Estimates for ideal, clean interfaces

ML-estimated r2SCAN+rVV10 run on Immm Nb3B4(101) on P63/mmc Re(10-10) finished: separation work = 5.13 J m-2
ML-estimated r2SCAN+rVV10 run on LaCu2(10-11) grown on Ni(111) finished: separation work = 3.39 J m-2
ML-estimated r2SCAN+rVV10 run on FePt(101) grown on AlB2-type YSi2(10-10) finished: separation work = 3.25 J m-2
ML-estimated r2SCAN+rVV10 run on AlAsO4(01-12) grown on Tm2O3(110) finished: separation work = 1.74 J m-2
ML-estimated r2SCAN+rVV10 run on Nb2C(011) grown on Zr(0001) finished: separation work = 3.81 J m-2
ML-estimated r2SCAN+rVV10 run on VIr3(100) grown on TiPtGe(100) (remark: this method failed a lab check: work of separation) finished: separation work = 4.33 J m-2
ML-estimated r2SCAN+rVV10 run on Sr2TiO4(001) grown on La3TaO7(100) finished: separation work = 0.91 J m-2
ML-estimated r2SCAN+rVV10 run on P-62m SrAs(10-10) on Cmcm BaPdS2(110) finished: separation work = 0.82 J m-2